Values estimated by a neural network for real and hypothetical materials (not simulated directly):

trigonal AlTiO2 (P3m1, No. 156) | ML-r2SCAN+rVV10 | Im ε_inter at ħω = 1.25 eV: 9.7
LiAg2AsTeS3 (Pmn21) | ML-r2SCAN+rVV10 | bulk-to-shear modulus ratio: 3.43